# Learned estimates of DFT results for materials that may not exist

Q: What does ML-r2SCAN give for LaMnNiP2 [I-4m2, no. 119]?
A: The shear modulus is 48 GPa.

Task: estimate the ML-r2SCAN+rVV10 result for RbK5Mg6F18 [Cmcm, no. 63].
Answer: shear modulus 42 GPa

Task: estimate the ML-r2SCAN+U result for Mg2ZrV2O6 [Pnma, no. 62].
Answer: shear modulus 94 GPa

Q: What does ML-r2SCAN+rVV10 give for Cu3Au4Ga [Pmma, no. 51]?
A: The shear modulus is 31 GPa.

Task: estimate the ML-r2SCAN+rVV10 result for La5Sn2Ge [Pbam, no. 55].
Answer: shear modulus 26 GPa

Q: What does ML-r2SCAN give for Ca9Mo7Ir3N15 [P63/m, no. 176]?
A: The shear modulus is 56 GPa.

Task: estimate the ML-r2SCAN+U result for Mn2SV3(TaO4)6 [P1].
Answer: shear modulus 70 GPa

Task: estimate the ML-r2SCAN result for Ta2IrPd [P4/mmm, no. 123].
Answer: shear modulus 103 GPa